We used a machine-learned model to estimate what the named method would give for every value below; these are not calculations or measurements. Some random noise has been added.

Result for Ca occupying one W site immediately neighbouring Zn on the W sublattice in 1L-WSe₂, ML-estimated HSE06 level, binding energy (drop in energy from two distant neutral defects to one neutral pair): 0.93 eV.
If ML-estimated r2SCAN is used for the LaH₂/Si(111) interface with a single Nb interstitial (remark: an idealized interface), the resulting bulk-to-interface transfer energy (dopant energy at the best interface site minus that in the semiconductor) is -0.1 eV.
For the V₂H (relaxed from COD 2300580)/Si(100) interface with the Ge-on-Si substitution (remark: an idealized interface), the interfacial segregation energy (energy at the preferred interface site, taking the semiconductor interior as zero) expected from ML-estimated r2SCAN is about 0.3 eV.
As for the Os(0001)/δ-MoN-type MoN(0001) interface with 1/2 ML of H (remark: this method has passed no lab check, and failed one on pairs that react), the relaxed work of adhesion with ML-estimated r2SCAN+rVV10 comes out at 2.6 J/m².
The ML-estimated HSE06 prediction for the binding energy of the complex (neutral pair from neutral constituents, positive if bound) of the aluminum–iron complex (Al_Si–Fe_i) in hafnon (HfSiO4) is 6.2 eV.
In ML-estimated HSE06, the interstitial trapping energy (energy before capture minus energy after, neutral charge states throughout) associated with the Na interstitial bound to the BiV complex in diamond-cubic Ge (Fd-3m, no. 227) is 1.7 eV.
Using ML-estimated r2SCAN+rVV10, we find that the work of separation (relaxed, with the impurity staying on whichever surface gives the lower energy) for AgMg(110) on In₂O₃(110) (bixbyite type) with a sheet density of 7.6e14 O atoms per cm² between them (remark: this method failed a lab check: a work of adhesion's change between two substrates) is 1.4 J/m².
Property: dopant segregation energy (best interface site relative to the semiconductor interior, negative if the interface is preferred); system: a substitutional C atom located at the Ge(100)/YPd₃ (relaxed from COD 1522384) boundary (remark: an idealized interface); ML-estimated r2SCAN value: 1.0 eV.
In the ML-estimated HSE06 description of an adsorbed Zn atom next to an adsorbed Al atom in 1L-WSe₂, the pair binding energy (neutral charge states, negative if unbound) is 1.4 eV.
For the work of separation after relaxation for an interface holding 5.7 atoms of S per square nanometre between Cu(111) and BaO-terminated cubic perovskite-type BaZrO₃(001) (remark: this method failed a lab check: a work of adhesion's change between two substrates), the ML-estimated r2SCAN+rVV10 value is about 0.6 J/m².
Modelling diamond cubic Si (Fd-3m) containing a single Na interstitial attached to a vacancy decorated with two Al on adjacent substitutional sites with ML-estimated HSE06, one finds that the interstitial detachment energy (cost of moving the added interstitial far from the cluster, all species neutral) is 1.83 eV.
The ML-estimated r2SCAN functional places the separation energy per unit area (after relaxation, impurity kept on the side that minimizes the energy) for TiN(001)/CrB-type VB(111) with 4.8e14 atoms/cm² of C between film and substrate (remark: not checked against measurements) at 0.70 J/m².
Note that the ML-estimated r2SCAN segregation energy (dopant energy at the best interface site minus that inside the semiconductor) for Pt₂Si on Si(110) with an extra S atom between lattice sites at the interface (remark: an idealized interface) is -1.0 eV.
Using ML-estimated r2SCAN, we find that the minimum segregation energy (interface minus semiconductor interior, at the most favourable site) for N on a host lattice site at the Si(100) face beneath a layer of V₂B₃ (remark: an idealized interface) is -3.09 eV.
